Estimates for ideal, clean interfaces

Pb(001)/Al-ended Ti$_{2}$AlC(0001) (211 MAX structure) stack | surrogate r²SCAN+rVV10 (remark: this method has passed no lab check, and failed one on pairs that react) | work of separation: 1.16 J m-2
Ta(110) [Im$\bar{3}$m]/Hf$_{2}$N$_{2}$S(0001) [P$\bar{3}$m1] interface | surrogate r²SCAN+rVV10 (remark: this method failed a lab check: work of separation) | work of separation: 3.25 J m-2